compound, functional, remark, valence band offset ΔE_v (positive if lower in the second layer) [eV]
interface of Al0.9375Ga0.0625As0.3125Sb0.6875 with In0.75Al0.25As0.625P0.375 on a (001) InP substrate, ML-HSE06 + SOC, this method failed a lab check, 0.50
interface of Al0.6875Ga0.3125As0.9375Sb0.0625 with In0.9375Al0.0625As0.5P0.5 on a (110) AlAs substrate, ML-HSE06 + SOC, this method failed a lab check, -0.29
Zn0.875Cd0.125Se/Ge0.9375Sn0.0625 on GaAs(110), ML-HSE06 + SOC, this method failed a lab check, -1.62
In0.8125Ga0.1875P/Al0.5Ga0.5As0.1875P0.8125 on GaAs(001), ML-HSE06 + SOC, this method failed a lab check, 0.16